crystal	space group	theory	absorption of a small sphere in water (400 to 700 nm) [μm²/μm³]
CaGaSn2	Cmcm	ML-r²SCAN	12
Sr3CuGe3	C2/m	ML-r²SCAN	14